Approximate values from a learned model for known or invented materials (not first-principles results)

With ML-r²SCAN+rVV10, we obtain for amorphous In0.84Sn0.16 (remark: a learned potential made the glass) an energy of formation of 0.01 eV atom⁻¹.
Calculations on amorphous Si50Ta30N20 oxide with ML-r²SCAN+rVV10 (remark: a learned potential made the glass) yield an energy of formation of -2.77 eV atom⁻¹.
Calculations on amorphous Fe0.28Co0.27Zr0.19C0.26 with ML-r2SCAN (remark: a learned potential made the glass) yield an energy of formation of 0.00 eV atom⁻¹.
With ML-r²SCAN+rVV10, we obtain for amorphous Si0.6Ge0.18Mg0.12La0.1O1.83 (remark: a learned potential made the glass) an energy of formation of -2.82 eV atom⁻¹.
With ML-r²SCAN+rVV10, we obtain for amorphous In0.42Ga0.31Mg0.21Sn0.06O1.425 (remark: a learned potential made the glass) an energy of formation of -2.04 eV atom⁻¹.
Calculations on amorphous Sn0.29Te0.43Se0.16S0.12 with ML-r²SCAN+rVV10 (remark: a learned potential made the glass) yield an energy of formation of -0.11 eV atom⁻¹.
Calculations on amorphous Sn0.77W0.23 with ML-r²SCAN+rVV10 (remark: a learned potential made the glass) yield an energy of formation of 0.31 eV atom⁻¹.
Calculations on amorphous Zn73Ga14In13 oxide with ML-r²SCAN+rVV10 (remark: a learned potential made the glass) yield an energy of formation of -1.65 eV atom⁻¹.
Calculations on amorphous B0.67Sc0.33O1.5 with ML-r²SCAN+rVV10 (remark: a learned potential made the glass) yield an energy of formation of -2.97 eV atom⁻¹.
With ML-r²SCAN+rVV10, we obtain for amorphous Si73Hf27 oxynitride with 64% N (remark: a learned potential made the glass) an energy of formation of -1.87 eV atom⁻¹.
With ML-r²SCAN+rVV10, we obtain for 90SiO2–10TiO2 glass (mol%) (remark: a learned potential made the glass) an energy of formation of -3.00 eV atom⁻¹.
With ML-r²SCAN+rVV10, we obtain for amorphous hafnium aluminum strontium oxynitride (Al/(Hf+Al+Sr) = 0.45, Sr/(Hf+Al+Sr) = 0.08, N/(N+O) = 0.46) (remark: a learned potential made the glass) an energy of formation of -2.53 eV atom⁻¹.
With ML-r²SCAN+rVV10, we obtain for amorphous Al0.44Si0.36B0.2O1.68 (remark: a learned potential made the glass) an energy of formation of -2.95 eV atom⁻¹.
Calculations on amorphous Ge0.42Te0.16Se0.42 with ML-r²SCAN+rVV10 (remark: a learned potential made the glass) yield an energy of formation of -0.10 eV atom⁻¹.
Calculations on amorphous Si0.41Zr0.39Sr0.2O1.8 with ML-r²SCAN+rVV10 (remark: a learned potential made the glass) yield an energy of formation of -3.34 eV atom⁻¹.
With ML-r²SCAN+rVV10, we obtain for amorphous Zr64Si23Al7Hf6 oxide (remark: a learned potential made the glass) an energy of formation of -3.46 eV atom⁻¹.
Calculations on amorphous Ti0.73Nb0.06Ag0.03P0.18 with ML-r2SCAN (remark: a learned potential made the glass) yield an energy of formation of -0.42 eV atom⁻¹.
Calculations on amorphous Hf55Si25Y20 oxide with ML-r²SCAN+rVV10 (remark: a learned potential made the glass) yield an energy of formation of -3.57 eV atom⁻¹.
Calculations on amorphous Zn0.34In0.33Ta0.3Hf0.03O1.645 with ML-r²SCAN+rVV10 (remark: a learned potential made the glass) yield an energy of formation of -2.30 eV atom⁻¹.
With ML-r²SCAN+rVV10, we obtain for amorphous Zr0.57La0.43O1.785 (remark: a learned potential made the glass) an energy of formation of -3.73 eV atom⁻¹.
Calculations on amorphous Ge0.48Sb0.07Te0.1S0.35 with ML-r²SCAN+rVV10 (remark: a learned potential made the glass) yield an energy of formation of -0.07 eV atom⁻¹.
With ML-r²SCAN+rVV10, we obtain for amorphous As22Se44W23S11 (remark: a learned potential made the glass) an energy of formation of -0.36 eV atom⁻¹.
With ML-r²SCAN+rVV10, we obtain for amorphous Y0.64Bi0.36O1.5 (remark: a learned potential made the glass) an energy of formation of -2.93 eV atom⁻¹.
With ML-r²SCAN+rVV10, we obtain for amorphous Hf0.46Ti0.28Mg0.26O1.74 (remark: a learned potential made the glass) an energy of formation of -3.46 eV atom⁻¹.
With ML-r²SCAN+rVV10, we obtain for amorphous Si–C (58 at.% Si and 42 at.% C, 2.199 g/cm3) (remark: a learned potential made the glass) an energy of formation of 0.37 eV atom⁻¹.
Calculations on amorphous silicon aluminum oxynitride (Al/(Si+Al) = 0.5, N/(N+O) = 0.34) with ML-r²SCAN+rVV10 (remark: a learned potential made the glass) yield an energy of formation of -2.37 eV atom⁻¹.
With ML-r2SCAN, we obtain for amorphous Fe0.42Co0.18Zr0.12B0.28 (remark: a learned potential made the glass) an energy of formation of -0.10 eV atom⁻¹.
With ML-r²SCAN+rVV10, we obtain for amorphous Si86Zr14 oxynitride with 52% N (remark: a learned potential made the glass) an energy of formation of -1.97 eV atom⁻¹.
Calculations on amorphous In0.11Ge0.63Se0.26 with ML-r²SCAN+rVV10 (remark: a learned potential made the glass) yield an energy of formation of -0.04 eV atom⁻¹.
Calculations on amorphous Sn0.75Ga0.2Si0.05O1.9 with ML-r²SCAN+rVV10 (remark: a learned potential made the glass) yield an energy of formation of -1.83 eV atom⁻¹.
With ML-r2SCAN, we obtain for amorphous Ni0.63Ta0.23Al0.14 (remark: a learned potential made the glass) an energy of formation of -0.24 eV atom⁻¹.
Calculations on amorphous La0.14Si0.06C0.8 with ML-r2SCAN (remark: a learned potential made the glass) yield an energy of formation of -0.09 eV atom⁻¹.